Estimates, from a fitted model

# ML-estimated workfunction [eV]; ML-estimated fusion temperature [K]; ML-estimated Debye characteristic temperature [K]; ML-estimated compression modulus [GPa]; ML-estimated shear modulus μ [GPa]
N0.8Sb0.2 | 4.91, 497, 238, 20.2, 15.6
CeO6 | 5.51, 675, 257, 27.3, 15.6
Ba3NiO | 2.30, 949, 144, 28.0, 11.5
tetragonal LiCoAs (space group P4/nmm) | 3.28, 1204, 319, 61, 35.7
InGaSe3 | 4.96, 1125, 203, 36.4, 17.4
Y0.94Tm0.06 | 3.16, 1637, 232, 41.5, 25.0
TeAs3 | 4.74, 785, 222, 45.4, 23.1
chromium(II,III) oxide (Cr3O4) | 4.79, 2392, 675, 214, 109